Surrogate-model predictions for materials that may not exist (not first-principles results)

Q: What does ML-HSE give for Sr6Ti8Al6O31 (P-1, #2)?
A: The electronic contribution to the dielectric constant is 3.6.

Task: estimate the ML-r²SCAN result for AlSc deposited on a-ZrO2 (remark: a learned potential made the glass).
Answer: unrelaxed work of adhesion 3.7 J/m^2

Task: estimate the ML-r²SCAN result for Co2Pm3 (02-21) (P-3m1, #164).
Answer: work function 2.7 eV

Task: estimate the ML-r²SCAN+rVV10 result for amorphous silicon-arsenic-tellurium (9 at.% Si, 11 at.% As and 80 at.% Te) (remark: a learned potential made the glass).
Answer: modulus of elasticity 18 GPa

Q: What does ML-r²SCAN give for K3Tl4F13 (P-3, #147)?
A: The formation energy is -2.4 eV atom⁻¹.

Q: What does ML-r²SCAN give for Sc4CaAl3 (Pmma, #51)?
A: The predicted bandgap is 0.0 eV.

Q: What does ML-r²SCAN give for Ba2ScO3Br (P4/nmm, #129)?
A: The electron effective mass m* is 0.7 m_0.

Task: estimate the ML-r²SCAN+U result for CaZrAs2O7 (P-1, #2).
Answer: electron effective mass m* 2.2 m_0

Q: What does ML-HSE06+SOC give for the interface of Si0.5625Ge0.34375Sn0.09375 with Si on a (110) Si substrate (remark: this method failed a lab check)?
A: The VBM of Si0.5625Ge0.34375Sn0.09375 relative to Si is 0.7 eV.

Task: estimate the ML model of a dielectric-dependent hybrid+SOC result for the interface of BiScO3 with LaLu0.75In0.25O3 on a (001) Ba0.5Sr0.5HfO3 substrate (remark: this method failed a lab check).
Answer: VBM of BiScO3 relative to LaLu0.75In0.25O3 0.4 eV

Q: What does ML-r²SCAN give for an amorphous SiO2/HfO2 gate stack with 10.9×10¹⁴ cations/cm² in its 50% W–50% Ho oxide dipole layer (remark: a learned potential made the glass; this method failed a lab check; the HfO2 is largely crystalline)?
A: The change in threshold voltage is -0.18 V.

Task: estimate the ML-r²SCAN result for amorphous zirconium-gold-silicon-nitrogen (63 at.% Zr, 20 at.% Au, 6 at.% Si and 11 at.% N) (remark: a learned potential made the glass).
Answer: formation energy per atom -0.7 eV atom⁻¹